Estimates, from a fitted model

# ML-estimated band gap [eV]; ML-estimated Debye temperature [kelvin]; ML-estimated compression modulus [GPa]; ML-estimated highest phonon frequency ω_max [cm^-1]; ML-estimated shear modulus [GPa]
Cs$_2$TiCdSn$_3$S$_{10}$ | 2.14 204 26 430 14.3
LaMn$_{0.1}$Ti$_{0.9}$O$_3$ | 0.51 457 160 683 67
B4SeS7 | 2.66 240 14 977 9.5
BiKMo$_3$S$_3$Se$_5$ | 0.76 219 48 428 26.2
KSmSnSe4 | 1.88 165 23 243 12.3
BiMgRb (space group P4/nmm) | 0.04 187 23 238 14.0
K$_4$Zr$_{2.7}$Ir$_{0.3}$Se$_{15}$ | 1.63 185 23 285 12.7
Gd$_{0.51}$Y$_{0.49}$VO$_4$ (space group I4$_1$/amd) | 3.67 422 130 895 48.2
Cs2AgBiBr5.75I0.25 | 2.18 135 23 178 8.8
AlNCl$_4$O$_2$ | 3.80 186 10 1496 5.3
Cs$_2$SnGeCl$_6$ | 2.77 169 18 242 8.6
Tl$_2$HgSnSe$_4$ | 1.11 133 25 229 12.4
Cs$_4$Al$_4$Si$_{19}$ | 1.23 381 62 499 38.1
Cd$_{0.25}$Zn$_{0.75}$Ga$_2$S$_4$ (space group Fd$\bar{3}$m) | 2.89 334 90 379 36.3
CaLa$_2$O$_4$ | 5.19 393 100 574 53
Ti$_{0.94}$Hf$_{0.06}$O$_2$ | 3.17 688 200 834 94